Estimated by a model fitted to DFT

With ML-r2SCAN+rVV10, we obtain for TiAl (101) on O-terminated PtCoO2 (01−11) (remark: this method has passed no lab check, and failed one on pairs that react) a work of separation of 4.55 J m⁻².

With ML-r2SCAN+rVV10, we obtain for ScPd3 (100) covered by LaSe (100) a work of separation of 2.46 J m⁻².

With ML-r2SCAN+rVV10, we obtain for MoSi2 (110) covered by ZrTe (11-20) a work of separation of 2.23 J m⁻².

Calculations on Fm-3m LuS(100) on Fd-3m SrPd2(100) with ML-r2SCAN+rVV10 yield a work of separation of 2.07 J m⁻².

Calculations on Nb (110) on N-terminated tungsten carbide-structured TaN (10−12) with ML-r2SCAN+rVV10 (remark: this method has passed no lab check, and failed one on pairs that react) yield a work of separation of 3.85 J m⁻².

With ML-r2SCAN+rVV10, we obtain for Bi2Se3 (0001) covered by Al4C3 (0001) a work of separation of 0.41 J m⁻².

With ML-r2SCAN+rVV10, we obtain for LaGa2 (0001) covered by Nb3Sn (110) a work of separation of 3.9 J m⁻².

With ML-r2SCAN+rVV10, we obtain for tetragonal PbTiO3 (100) covered by SrBi2O4 (100) a work of separation of 0.65 J m⁻².

With ML-r2SCAN+rVV10, we obtain for MgV2O6 (001) covered by Na (110) (remark: this method failed a lab check: work of separation) a work of separation of 1.11 J m⁻².

Calculations on CoAl (110) on RuO2 (101) with ML-r2SCAN+rVV10 (remark: this method has passed no lab check, and failed one on pairs that react) yield a work of separation of 3.17 J m⁻².

Calculations on Ca (001) on ZrC (001) with ML-r2SCAN+rVV10 (remark: this method has passed no lab check, and failed one on pairs that react) yield a work of separation of 1.5 J m⁻².

With ML-r2SCAN+rVV10, we obtain for Ir (001) on Al-terminated Nb2AlC (0001) (remark: this method has passed no lab check, and failed one on pairs that react) a work of separation of 5.93 J m⁻².